Machine-learning estimates, not calculations

[estimated r²SCAN+rVV10] Ru(0001)/MgB2(10−11) interface (remark: this method has passed no lab check, and failed one on pairs that react): interfacial work of separation = 4 J/m2
[estimated r²SCAN+rVV10] Hf(0001)/PdSi(011) interface (remark: this method has passed no lab check, and failed one on pairs that react): interfacial work of separation = 3.7 J/m2
[estimated r²SCAN+rVV10] P-3m1 ZrS2(0001) on P21/m V2O5(001): interfacial work of separation = 0.2 J/m2
[estimated r²SCAN+rVV10] Zr3AlN(001) covered by Pd2B(101): interfacial work of separation = 3.6 J/m2
[estimated r²SCAN+rVV10] NaI(100) covered by Cu2HgGeS4(110): interfacial work of separation = 0.3 J/m2
[estimated r²SCAN+rVV10] NbRh3(100) covered by tetragonal YSi2(001): interfacial work of separation = 5.9 J/m2
[estimated r²SCAN+rVV10] SnTe(100) covered by SrY2O4(001): interfacial work of separation = 0.7 J/m2
[estimated r²SCAN+rVV10] Li(110)/Si-terminated V3Si(111) interface (remark: this method has passed no lab check, and failed one on pairs that react): interfacial work of separation = 2.1 J/m2
[estimated r²SCAN+rVV10] KLaTe2(0001) covered by SrCaGe(001): interfacial work of separation = 0.6 J/m2
[estimated r²SCAN+rVV10] R-3m PdCoO2(0001) on P-3m1 TiS2(0001) (remark: this method failed a lab check: work of separation): interfacial work of separation = 2.8 J/m2
[estimated r²SCAN+rVV10] TaB(111) covered by YRh2(111): interfacial work of separation = 3.8 J/m2
[estimated r²SCAN+rVV10] YOF(0001) covered by CaCrO4(100): interfacial work of separation = 0.8 J/m2
[estimated r²SCAN+rVV10] trigonal GeO2(10-11) covered by Pb(100) (remark: this method failed a lab check: work of separation): interfacial work of separation = 1.1 J/m2
[estimated r²SCAN+rVV10] CaTi2O4(001) covered by HgIn(01-12): interfacial work of separation = 1.3 J/m2
[estimated r²SCAN+rVV10] CaIn2P2(0001) covered by Ir(111) (remark: this method failed a lab check: work of separation): interfacial work of separation = 2.9 J/m2
[estimated r²SCAN+rVV10] Nb(110) covered by Nb3B2(110): interfacial work of separation = 5.4 J/m2